# Neural-network predictions for possibly hypothetical materials

According to ML-r2SCAN+rVV10, C₄N₄Se in No. 65 has a distance to the next conduction band of 0.04 eV. At the ML-r²SCAN level, YHfNi2P2 in P63/mmc shows a cohesive energy with spin-orbit coupling of 5.62 eV/atom. According to ML-r2SCAN+rVV10, As₂TeZr₂ in No. 71 has a reflectance (dip in reflectance) of 38.5 %. At the ML-r²SCAN level, As₂BaCr₂ in No. 139 shows a rms Fermi velocity of 3.81 ×10⁵ m/s. According to ML-r²SCAN, Cu₃NaO₂ in No. 72 has an electronic polarisability of 11.0 Å³ per formula unit. According to ML-HSE, UBi3As3O12 in R3m has a refractive index of 2.07. At the ML-r²SCAN level, Ag₅O₄SV in No. 129 shows a predicted least direct gap slope with log volume of 0.30 eV. According to ML-r²SCAN, AuPt₆Si₅ in No. 65 has a daylight through a 10 nm film of 23.5 %.